The numbers that follow are not calculations or measurements: all are machine-learned estimates of what the specified method would give. Some random noise has been added.

Checked the ML-estimated r2SCAN segregation energy (negative when the best interface site is more stable than a site inside the semiconductor) for a single C atom replacing Si at the interface that SiGe(001) forms with amorphous La0.6Sc0.4O1.5 (remark: an idealized interface; a learned potential made the glass) and got -1.0 eV.
The ML-estimated r2SCAN interface segregation energy (lowest-energy interface site minus semiconductor bulk site) for a single Zr interstitial at the junction of Nb3Ge and Si(001) (remark: an idealized interface) is -2.8 eV.
Our ML-estimated r2SCAN estimate of the dopant segregation energy (positive if the dopant prefers the semiconductor interior to every interface site) for the Sc interstitial where Ni5Ga3 (relaxed from COD 1523251) meets Si(111) (remark: an idealized interface) is -3.4 eV.
What does ML-estimated r2SCAN give for the interfacial segregation energy (energy at the preferred interface site, taking the semiconductor interior as zero) of one Co atom in an interstitial position at the plane of contact between SrSi (relaxed from COD 1538529) and SiGe(110) (remark: an idealized interface)? about -1.4 eV.
With the ML-estimated r2SCAN functional, the interface segregation energy (lowest-energy interface site minus semiconductor bulk site) for an extra B atom between lattice sites at the boundary between Ge(110) and a film of EuSi2 (ThSi2 type) (remark: an idealized interface) works out to -3.4 eV.
Question: For an interstitial Ti atom at the junction of LaGe (relaxed from COD 7222537) and Si(001) (remark: an idealized interface), what is the bulk-to-interface transfer energy (dopant energy at the best interface site minus that in the semiconductor) in ML-estimated r2SCAN? Answer: -1.2 eV.
For reference, the ML-estimated r2SCAN minimum segregation energy (interface minus semiconductor interior, at the most favourable site) for Sn at a site normally held by Si at the interface of V5Si3 on SiGe(110) (remark: an idealized interface) is -0.15 eV.
If you need the segregation energy (negative when the best interface site is more stable than a site inside the semiconductor) for In on a host lattice site in the interfacial region of V3Ge (relaxed from COD 1538974)/Si(110) (remark: an idealized interface), ML-estimated r2SCAN gives about -1.4 eV.
ML-estimated r2SCAN puts the bulk-to-interface segregation energy for the LaGe/SiGe(110) interface with interstitial Al (remark: an idealized interface) at -3.0 eV.
The segregation energy (negative when the best interface site is more stable than a site inside the semiconductor) that ML-estimated r2SCAN assigns to Rh on Si(001) with As at a site normally held by Si at the interface (remark: an idealized interface) is -0.7 eV.
The ML-estimated r2SCAN data give the interface segregation energy (referenced to the dopant inside the semiconductor, negative if the best interface site attracts it) for Zn occupying one Si site at the Si(001) face beneath a layer of NiGe (remark: an idealized interface) as -1.8 eV.
Checked the ML-estimated r2SCAN segregation energy (energy change on moving the dopant from inside the semiconductor to its most stable interface site) for a single Se atom replacing Si at the buried interface of Sb-covered Si(111) (remark: an idealized interface) and got -1.8 eV.
Here the segregation energy (negative when the best interface site is more stable than a site inside the semiconductor) for the Ca5Ge3/Si(110) heterointerface hosting interstitial Cl (remark: an idealized interface) is given by ML-estimated r2SCAN as about -7.23 eV.
Evaluating the segregation energy (best interface site versus semiconductor bulk, negative values favour pile-up) for one O atom in an interstitial position at the junction of Ni2Si and Ge(111) (remark: an idealized interface) with ML-estimated r2SCAN gives -0.63 eV.
Result for an interstitial Hf atom at the interface of Si(111) with an overlayer of Ta2B (remark: an idealized interface), ML-estimated r2SCAN level, dopant segregation energy: -3.0 eV.
ML-estimated r2SCAN segregation energy (energy change on moving the dopant from inside the semiconductor to its most stable interface site) for one H atom in an interstitial position at the interface between amorphous La2O3 and Si(001) (remark: an idealized interface; a learned potential made the glass): about -0.2 eV.
The ML-estimated r2SCAN functional places the dopant segregation energy for a single Cr interstitial at the junction of In and Si(111) (remark: an idealized interface) at -0.7 eV.
